# Output of a DFT surrogate (not simulated directly)

We ran ML-r²SCAN on the interface between Sr₃Al and amorphous ZrO₂ (remark: a learned potential made the glass) and found that its unrelaxed W_ad is 3.0 J/m^2. When MnScTiO₅ in Pbam, no. 55 is calculated with ML-r²SCAN+U, the electron effective mass is 3 mₑ. We ran ML-r²SCAN on a Sc₃Si₅/GaAs(001) stack and found that its areal energy density of the interface is 0.2 J/m^2. When Al alloyed with Na (T = 500 K) is calculated with ML-r²SCAN, the grain-boundary segregation free energy ΔG_seg is -0.8 eV. When Zr-doped hcp-Co at 900 K is calculated with ML-r²SCAN, the grain-boundary segregation free energy ΔG_seg is -0.9 eV. We ran ML-r²SCAN+rVV10 with HSE06 band edges on rhombohedral Cs₂O(0001) deposited on tetragonal Na₂HgO₂(001) and found that its valence band lineup (film measured from the substrate) is 2.1 eV. We ran ML-r²SCAN on HoPdGe₂ in Immm, no. 71 and found that its Drude plasma energy ħΩ_p is 3.5 eV. When AuMoF₆ in P-1, no. 2 is calculated with ML-r²SCAN+U+rVV10 and HSE06, the total (electronic + ionic) dielectric constant is 6.5.